Machine-learning estimates, not calculations

When hexagonal NbSe2(0001) grown on cubic CdTe(111)B is calculated with surrogate r2SCAN+rVV10 (remark: this method failed a lab check: work of separation), the interfacial work of separation is 0.35 J m-2.

We ran surrogate r2SCAN+rVV10 on Cmcm YGe(001) on I4/mmm NbGa3(001) and found that its interfacial work of separation is 2.13 J m-2.

We ran surrogate r2SCAN+rVV10 on R-3m RbHoS2(10-14) on Immm CsS(101) and found that its interfacial work of separation is 0.31 J m-2.

When rhombohedral perovskite LaCuO3(10-14) grown on cubic BP(110) is calculated with surrogate r2SCAN+rVV10 (remark: this method failed a lab check: work of separation), the interfacial work of separation is 3.02 J m-2.

We ran surrogate r2SCAN+rVV10 on cubic Nb3Ge(111) grown on rhombohedral InSe(0001) (remark: this method failed a lab check: work of separation) and found that its interfacial work of separation is 2.02 J m-2.

When I4/mmm SrGa4(112) on P-31c Ti3O(0001) is calculated with surrogate r2SCAN+rVV10, the interfacial work of separation is 2.76 J m-2.

When orthorhombic CaZrO3(100) grown on cubic CdS(100) is calculated with surrogate r2SCAN+rVV10, the interfacial work of separation is 0.72 J m-2.

We ran surrogate r2SCAN+rVV10 on Fm-3m Co2MnAl(111) on I4/mmm Sr4As2O(110) (remark: this method failed a lab check: work of separation) and found that its interfacial work of separation is 1.36 J m-2.

When L12-ordered CuAu3(100) grown on SiC(100) [F-43m] is calculated with surrogate r2SCAN+rVV10 (remark: this method failed a lab check: work of separation), the interfacial work of separation is 3.97 J m-2.

We ran surrogate r2SCAN+rVV10 on Pmn21 Ag3AsS4(010) on P41212 TeO2(110) and found that its interfacial work of separation is 0.38 J m-2.

We ran surrogate r2SCAN+rVV10 on P-43m Cu3VS4(110) on C2/m AlNbO4(110) and found that its interfacial work of separation is 0.69 J m-2.

We ran surrogate r2SCAN+rVV10 on trigonal Li2CeP2(10-11) grown on rhombohedral RbYS2(10-11) and found that its interfacial work of separation is 0.86 J m-2.

When 3C-Ag(100) grown on chalcopyrite MgGeAs2(100) is calculated with surrogate r2SCAN+rVV10 (remark: this method failed a lab check: work of separation), the interfacial work of separation is 1.13 J m-2.

We ran surrogate r2SCAN+rVV10 on tetragonal TaO2(100) grown on cubic PrB6(111) and found that its interfacial work of separation is 1.44 J m-2.

When orthorhombic Cu2GeTe3(010) grown on orthorhombic K2Se3(100) is calculated with surrogate r2SCAN+rVV10 (remark: this method failed a lab check: work of separation), the interfacial work of separation is 0.57 J m-2.

When tetragonal CuAl2(110) grown on tetragonal PaAs2(001) is calculated with surrogate r2SCAN+rVV10, the interfacial work of separation is 1.43 J m-2.

We ran surrogate r2SCAN+rVV10 on Fm-3m Pt(110) on P4/mbm Nb3Si2(110) and found that its interfacial work of separation is 6.09 J m-2.

When cubic ScPt(110) grown on orthorhombic CuSbS2(001) is calculated with surrogate r2SCAN+rVV10 (remark: this method failed a lab check: work of separation), the interfacial work of separation is 1.95 J m-2.

We ran surrogate r2SCAN+rVV10 on face-centered cubic Au(111) grown on cubic HfRu(110) and found that its interfacial work of separation is 3.48 J m-2.

We ran surrogate r2SCAN+rVV10 on orthorhombic Nb2C(011) grown on rhombohedral Pt2Te3(0001) and found that its interfacial work of separation is 1.43 J m-2.

When tetragonal NbAs(101) grown on hexagonal BaAgP(0001) is calculated with surrogate r2SCAN+rVV10 (remark: this method failed a lab check: work of separation), the interfacial work of separation is 0.99 J m-2.

When Fd-3m NdPt2(110) on Fm-3m Rh(100) is calculated with surrogate r2SCAN+rVV10, the interfacial work of separation is 4 J m-2.

We ran surrogate r2SCAN+rVV10 on body-centered cubic Nb(110) grown on orthorhombic Ti6Ge5(110) and found that its interfacial work of separation is 3.88 J m-2.

We ran surrogate r2SCAN+rVV10 on Pm-3m ScPd3(100) on F-43m CdS(100) (remark: this method failed a lab check: work of separation) and found that its interfacial work of separation is 2.49 J m-2.

We ran surrogate r2SCAN+rVV10 on the OsO2(101) (rutile structure)–Pt3Sn(111) interface (remark: this method has passed no lab check, and failed one on pairs that react) and found that its interfacial work of separation is 1.93 J m-2.

When orthorhombic Pd2B(010) grown on orthorhombic perovskite YScO3(001) is calculated with surrogate r2SCAN+rVV10 (remark: this method failed a lab check: work of separation), the interfacial work of separation is 1.5 J m-2.

We ran surrogate r2SCAN+rVV10 on hexagonal Be(0001) grown on NaCl-type NaI(110) (remark: this method failed a lab check: work of separation) and found that its interfacial work of separation is 0.34 J m-2.

When cubic KZnF3(110) grown on tetragonal CuInSe2(110) is calculated with surrogate r2SCAN+rVV10, the interfacial work of separation is 0.68 J m-2.

We ran surrogate r2SCAN+rVV10 on tetragonal ZrS(001) grown on tetragonal Ga2AsP(001) [zincblende (100)] (remark: this method failed a lab check: work of separation) and found that its interfacial work of separation is 0.38 J m-2.

When cubic VH2(110) grown on cubic TiC(100) is calculated with surrogate r2SCAN+rVV10, the interfacial work of separation is 2.47 J m-2.

We ran surrogate r2SCAN+rVV10 on inverse perovskite Ti3AlN(100) grown on t-HfO2(001) (remark: this method failed a lab check: work of separation) and found that its interfacial work of separation is 1.91 J m-2.

When tetragonal TaO2(100) grown on bcc Cs(111) is calculated with surrogate r2SCAN+rVV10, the interfacial work of separation is 0.85 J m-2.